# Surrogate-model predictions

When the ZrPd3/Ge (110) interface is calculated with ML-r2SCAN with HSE06 band edges (remark: this method failed a lab check), the electron Schottky barrier is 0.53 eV. We ran ML-r2SCAN with HSE06 band edges on HfGe on GaN(10-10) (remark: this method failed a lab check) and found that its electron Schottky barrier is 0.64 eV. When the Ti3Ir/6H-SiC (0001) interface is calculated with ML-r2SCAN with HSE06 band edges (remark: this method failed a lab check), the electron Schottky barrier is 0.61 eV. When the MgCu2/InGaP2 (110) interface is calculated with ML-r2SCAN with HSE06 band edges (remark: this method failed a lab check), the electron Schottky barrier is 0.77 eV. We ran ML-r2SCAN with HSE06 band edges on the Ti2Cu3/InGaP2 (001) interface (remark: this method failed a lab check) and found that its electron Schottky barrier is 0.72 eV. We ran ML-r2SCAN with HSE06 band edges on the NbGa3/ZnS (110) interface (remark: this method failed a lab check) and found that its electron Schottky barrier is 1.35 eV. When the TiIr/GaP (001) interface is calculated with ML-r2SCAN with HSE06 band edges (remark: this method failed a lab check), the electron Schottky barrier is 0.99 eV. When the YIr/ZnSe (001) interface is calculated with ML-r2SCAN with HSE06 band edges (remark: this method failed a lab check), the electron Schottky barrier is 0.60 eV. We ran ML-r2SCAN with HSE06 band edges on the ZrMo2/Si (111) interface, with interfacial Pt (remark: this method failed a lab check) and found that its electron Schottky barrier is 0.41 eV. When the LaTe/O-terminated diamond (001) interface is calculated with ML-r2SCAN with HSE06 band edges (remark: this method failed a lab check), the electron Schottky barrier is 3.40 eV. When ZrSi on AlN(10-10) is calculated with ML-r2SCAN with HSE06 band edges (remark: this method failed a lab check), the electron Schottky barrier is 2.47 eV. We ran ML-r2SCAN with HSE06 band edges on the V3Rh/SiGe (110) interface (remark: this method failed a lab check) and found that its electron Schottky barrier is 0.70 eV.